compound, symmetry, theory, highest plasma frequency ωp in any direction [eV]
NiPd6Ga2, Fmmm, ML-DFT-r2SCAN, 5.12
ThHfCN, R3m, ML-DFT-r2SCAN, 5.48
HfFe2NiN, P4/mmm, ML-DFT-r2SCAN, 3.32
Ti3Mn2AlCoSn, Cmcm, ML-DFT-r2SCAN, 2.83
AgNb5Sn6, C2/m, ML-DFT-r2SCAN, 2.35
Ce8Mg13B12, P212121, ML-DFT-r2SCAN, 1.67
Y6SbSe4, Cmcm, ML-DFT-r2SCAN, 2.49
Te6Rh5Pt, Immm, ML-DFT-r2SCAN, 4.10
Ca10Sc5Zn8Fe4Ir3, Cm, ML-DFT-r2SCAN, 2.22
ZrZnAl, P-6m2, ML-DFT-r2SCAN, 5.50
HfZrNb14, Cmmm, ML-DFT-r2SCAN, 6.87
Mg5ZnAg, P4/mmm, ML-DFT-r2SCAN, 7.07
Sr2AgAu2, Immm, ML-DFT-r2SCAN, 5.08
Sr2MgCuAl2, I4/mcm, ML-DFT-r2SCAN, 3.91
LaPd2In3, P6/mmm, ML-DFT-r2SCAN, 5.81
V3CrGa2Ir10, P-1, ML-DFT-r2SCAN, 2.89